Approximate values: calculated results with some random noise added.

Result for Cl on O's site next to Sr on Zr's site in monoclinic ZrO2 (P21/c), approximate HSE level, metastable transition level ε(0/-) measured down from the CBM: about 4.67 eV.
Note that the approximate HSE metastable transition level ε(-/2-) measured down from the CBM for a F–F defect pair (F_O–F_i) in alpha-quartz SiO2 is 1.35 eV.
At the approximate HSE level, the metastable transition level ε(4-/5-) measured down from the CBM for a vacancy of Hf next to a vacancy of O in HfZrO4 (Pc, an ordered alloy) (remark: v_Hf–v_O(-4) may not be converged) is about -0.43 eV.
The approximate HSE functional places the metastable transition level ε(-/2-) measured down from the CBM for Zr on La's site next to a vacancy of La in hexagonal La2O3 (P-3m1) at about 4.30 eV.
Evaluating the metastable transition level ε(2-/3-) measured down from the CBM for a Sn–Sn defect pair (Sn_Hf–Sn_Hf) in monoclinic HfO2 (P21/c) with approximate HSE gives 0.14 eV.
If you need the metastable transition level ε(-/2-) measured down from the CBM for a Ti–H defect pair (Ti_Hf–H_i) in zircon-type HfSiO4, approximate HSE gives 2.31 eV.
If approximate HSE is used for a F–P defect pair (F_O–P_Si) in sinoite (Si2N2O), the resulting metastable transition level ε(-/2-) measured down from the CBM is about 1.03 eV.
Within approximate HSE, the metastable transition level ε(5-/6-) measured down from the CBM for a Ti–O defect pair (Ti_Hf–O_i) in polar orthorhombic HfO2 (Pca21) (remark: Ti_Hf–O_i(-6) may not be converged) comes to -0.3 eV.
The value we adopt for the approximate HSE metastable transition level ε(2+/+) measured down from the CBM of a N–H defect pair (N_O–H_i) in cubic Y2O3 is 4.5 eV.
Q: What is the approximate HSE metastable transition level ε(+/0) measured down from the CBM for an In–N defect pair (In_Hf–N_O) in monoclinic HfO2? A: about 3.56 eV.
System: Ca on Al's site next to interstitial H in wurtzite AlN (P63mc); functional: approximate HSE; metastable transition level ε(0/-) measured down from the CBM: about 0.5 eV.
Note on a F–N defect pair (F_O–N_O) in baddeleyite (ZrO2) (remark: F_O–N_O(+5) may not be converged): metastable transition level ε(5+/4+) measured down from the CBM with approximate HSE is about 3.5 eV.
For a Mg–vacancy defect pair (Mg_Hf–V_O) in HfZrO4 (Pc, ordered alloy), the metastable transition level ε(+/0) measured down from the CBM expected from approximate HSE is about 5.2 eV.
Question: For a vacancy–H defect pair (V_O–H_i) in α-Al2O3 (R-3c), what is the metastable transition level ε(2-/3-) measured down from the CBM in approximate HSE? Answer: about 0.09 eV.
Entry for a Mg–Sn defect pair (Mg_Hf–Sn_Hf) in m-HfO2: approximate HSE metastable transition level ε(-/2-) measured down from the CBM = 4.02 eV.
Turning to an As–Mg defect pair (As_Si–Mg_Si) in α-quartz SiO2 (P3221) (remark: As_Si–Mg_Si(-3) has rearranged away from the named sites; the host may rearrange around As_Si–Mg_Si(-3); As_Si–Mg_Si(-3) may not be converged), the approximate HSE metastable transition level ε(2-/3-) measured down from the CBM amounts to 1.44 eV.
Density functional theory with approximate HSE puts the metastable transition level ε(2+/+) measured down from the CBM for S at the O position in bixbyite In2O3 at 0.4 eV.
